Q: What does ML-r2SCAN+rVV10 give for a-Ga$_{23}$Ge$_{6}$Se$_{71}$ (remark: a learned potential made the glass)?
A: The ΔE$_{form}$ is -0.3 eV/atom.

Task: estimate the ML-r2SCAN+rVV10 result for a-In$_{0.43}$Sn$_{0.31}$Ba$_{0.26}$O$_{1.525}$ (remark: a learned potential made the glass).
Answer: ΔE$_{form}$ -2.0 eV/atom